About these data: all values are estimated by a machine-learned model of the named method and are neither calculated nor measured. Some random noise has been added.

Within the ML-estimated HSE06 approximation, the binding energy (cost of moving the two defects far apart, all species neutral) for the nearest-neighbour pair of an interstitial Mn atom and one Ba atom in place of a host Ti atom in TiO2 (P42/mnm) takes the value 4.1 eV.
If you need the defect-pair binding energy (all species neutral, positive for attraction) for one Hf atom in an interstitial position and the Mn_i defect in adjacent positions in the Hf0.5Zr0.5O2 in hafnia's polar orthorhombic form, with Hf and Zr in alternate (001) planes lattice, ML-estimated HSE06 gives about 0.2 eV.
With the ML-estimated HSE06 functional, the binding energy (energy released when two neutral defects form a neutral pair) for the In monovacancy and Ru on the In sublattice on neighbouring sites in InGaAs2 works out to 0.1 eV.
The entry for anatase TiO2 containing an extra Zr atom between lattice sites and N at a site normally held by O as nearest neighbours (remark: all defects neutral) records the ML-estimated HSE06 defect-pair binding energy as about 3.3 eV.
What does ML-estimated HSE06 give for the binding energy of Br at a site normally held by O adjacent to a single Mo atom replacing Ge in rutile GeO2 (remark: all defects neutral)? 2.7 eV.
